Machine-learning estimates, not calculations

1. polar orthorhombic HfO2, nearest-neighbor pair of a H atom at an interstitial site and C in place of one Hf atom: ML-estimated HSE06 binding energy for E_F pinned at the conduction band's bottom 1.1 eV
2. HfZrO4 [Pc], C replacing a Hf atom next to substitutional N on the O sublattice, an ordered alloy: estimated HSE06 binding energy (positive if they attract) (C_Hf(+2) + N_O(+5) → C_Hf–N_O(+7)) 3.67 eV
3. zircon-type ZrSiO4, Al replacing a Si atom paired with C substituting for O: surrogate HSE06 binding energy associated with Al_Si(-1) + C_O(+6) → Al_Si–C_O(+5) 3.04 eV
4. wurtzite GaN, nearest-neighbour pair of the Be_i defect and Se substituting for N: estimated HSE06 binding energy (positive if they attract) (Se_N(+1) + Be_i(+2) + 2 e⁻ → Se_N–Be_i(+1)) -0.3 eV
5. β-Ga2O3, Cd on the Ga site beside Al substituting for Ga: surrogate HSE06 binding energy (attraction positive) for Al_Ga(0) + Cd_Ga(+1) → Al_Ga–Cd_Ga(+1) 0.08 eV
6. rutile GeO2 [P42/mnm], Mn_Ge-V_Ge pair: estimated HSE06 charge-neutral pair binding energy 1.2 eV
7. cubic Sc2O3 [Ia-3], complex of the Ba-on-Sc substitution and a vacancy on the Sc sublattice at nearest-neighbour separation: ML-estimated HSE06 binding energy (positive if they attract) (Ba_Sc(-1) + v_Sc(-3) → Ba_Sc–v_Sc(-4)) -0.14 eV
8. B3 AlAs, substitutional Li on the Al site paired with the V_Al defect at nearest-neighbour distance: ML-predicted HSE06 binding energy (positive if they attract) (Fermi level at the conduction band's bottom) -1.71 eV
9. cubic In2O3, Ge on In's site next to interstitial Mn: ML-HSE06 binding energy of the +4 complex -0.64 eV
10. bulk 2H-WS2, nearest-neighbour configuration of the Cd_W substitutional defect and the Mo_W substitutional defect: surrogate HSE06 binding energy of the neutral pair 0.03 eV
11. zinc-blende ZnSe, nearest-neighbor pair of a Li_Zn substitution and substitutional Ag on the Zn sublattice: ML-estimated HSE06 neutral-state association energy 0.45 eV
12. zinc-blende CdTe [F-43m], Si_Te-Y_Cd pair: ML-predicted HSE06 binding energy for E_F pinned at the valence band's top 0.27 eV
13. silicon, S on Si's site next to interstitial Li: surrogate HSE06 equilibrium binding energy at the conduction band's bottom 0.78 eV
14. zinc-blende GaAs, missing Ga atom beside Li on the Ga site: estimated HSE06 binding energy (positive if they attract) (Fermi level at the valence band's top) 1.08 eV
15. CuAu-I ordered InGaAs2, C on In's site next to Ca on Ga's site, an ordered alloy: ML-HSE06 binding energy (positive if they attract) (Fermi level at mid-gap) 0.81 eV
16. 4H-SiC, complex of gold at a silicon site and gallium in place of one silicon atom: estimated HSE06 binding energy of the complex formed via Au_Si(-2) + Ga_Si(-1) → Au_Si–Ga_Si(-3) -0.72 eV